Machine-learning estimates, not calculations

monoclinic HfO2, As_O-In_Hf pair
functional: ML-HSE06
energy lowering upon pairing, As_O(0) + In_Hf(-1) → As_O–In_Hf(-1): 0.48 eV